Machine-learning estimates for materials that may not exist

amorphous germanium-tellurium-selenium (50 at.% Ge, 15 at.% Te and 35 at.% Se) by ML-r2SCAN+D3 (remark: a learned potential made the glass) → estimated band gap E_g excluding band-tail states 1.27 eV
amorphous La70Si30 oxide by ML-r2SCAN (remark: a learned potential made the glass) → estimated band gap including tail states 4.25 eV
amorphous Si88Sc12 oxynitride with 28% N by ML-r2SCAN (remark: a learned potential made the glass) → estimated band gap including tail states 3.29 eV
amorphous Al66Si34 oxynitride with 26% N by ML-r2SCAN (remark: a learned potential made the glass) → estimated band gap including tail states 3.42 eV
amorphous Si66Al22Ti12 oxide by ML-HSE06 (remark: a learned potential made the glass) → estimated band gap including tail states 4.59 eV
amorphous As46Ga11Se43 by ML-r2SCAN+D3 (remark: a learned potential made the glass) → estimated band gap E_g excluding band-tail states 1.51 eV
amorphous silicon magnesium oxynitride (Si₀.₈₃Mg₀.₁₇O₁.₁₃₅N₀.₄₆₃) by ML-HSE06 (remark: a learned potential made the glass) → estimated band gap including tail states 4.57 eV
a-La-Al-Si-Ta-O (cation ratio La:Al:Si:Ta = 46:26:16:12) by ML-HSE06 (remark: a learned potential made the glass) → estimated band gap including tail states 5.41 eV
amorphous Sc-doped SiO₂ (10 cation % Sc) by ML-HSE06 (remark: a learned potential made the glass) → estimated band gap including tail states 6.09 eV
amorphous antimony-tellurium-sulfur (3 at.% Sb, 84 at.% Te and 13 at.% S) by ML-r2SCAN+D3 (remark: a learned potential made the glass) → estimated band gap E_g excluding band-tail states 0.86 eV
amorphous S72Sc28 oxide by ML-r2SCAN (remark: a learned potential made the glass) → estimated band gap including tail states 4.08 eV
a-Y-Ge-Al-O (cation ratio Y:Ge:Al = 45:28:27) by ML-HSE06 (remark: a learned potential made the glass) → estimated band gap including tail states 5.04 eV
amorphous germanium-silicon-arsenic-tellurium (14 at.% Ge, 6 at.% Si, 7 at.% As and 73 at.% Te) by ML-HSE06 (remark: a learned potential made the glass) → estimated band gap E_g excluding band-tail states 1.33 eV
amorphous Al40Si31Sr29 oxide by ML-HSE06 (remark: a learned potential made the glass) → estimated band gap including tail states 5.28 eV
a-Si₁₆.₆₉Ta₁₅.₀₅Sr₀.₉₈O₅₇.₈₆N₉.₄₂ by ML-r2SCAN (remark: a learned potential made the glass) → estimated band gap including tail states 2.95 eV
a-Si₂₆.₄Sc₇.₅Ti₃.₈O₄₃.₆N₁₈.₇ by ML-r2SCAN (remark: a learned potential made the glass) → estimated band gap including tail states 2.32 eV
a-Al-Y-Si-O (cation ratio Al:Y:Si = 44:41:15) by ML-HSE06 (remark: a learned potential made the glass) → estimated band gap including tail states 5.39 eV
amorphous gallium-germanium-silicon-sulfur (26 at.% Ga, 7 at.% Ge, 7 at.% Si and 60 at.% S) by ML-r2SCAN+D3 (remark: a learned potential made the glass) → estimated band gap E_g excluding band-tail states 2.39 eV
a-Ti-Si-La-O (cation ratio Ti:Si:La = 56:31:13) by ML-HSE06 (remark: a learned potential made the glass) → estimated band gap including tail states 4.35 eV
amorphous Al34Ta24La23Si19 oxide by ML-HSE06 (remark: a learned potential made the glass) → estimated band gap including tail states 5.31 eV
amorphous tin-germanium-tellurium (3 at.% Sn, 10 at.% Ge and 87 at.% Te) by ML-r2SCAN+D3 (remark: a learned potential made the glass) → estimated band gap E_g excluding band-tail states 0.87 eV
a-Si₁₈.₁Y₁₄.₃Sr₉.₇O₃₉.₄N₁₈.₆ by ML-r2SCAN (remark: a learned potential made the glass) → estimated band gap including tail states 3.15 eV
amorphous silicon-arsenic-selenium (52 at.% Si, 31 at.% As and 17 at.% Se) by ML-r2SCAN+D3 (remark: a learned potential made the glass) → estimated band gap E_g excluding band-tail states 1.64 eV
amorphous germanium-arsenic-antimony-selenium (21 at.% Ge, 9 at.% As, 20 at.% Sb and 50 at.% Se) by ML-HSE06 (remark: a learned potential made the glass) → estimated band gap E_g excluding band-tail states 1.79 eV